Estimates for ideal, clean interfaces

{"formula": "P63/mmc Mg(10-10) on R-3c NdAlO3(0001)", "xc": "ML-r2SCAN+rVV10", "remark": "this method failed a lab check: work of separation", "separation work [J m-2]": 1.2}
{"formula": "Pmmn Cu3Sn (001) deposited on Fm-3m CoSi2 (111)", "xc": "ML-r2SCAN+rVV10", "separation work [J m-2]": 1.8}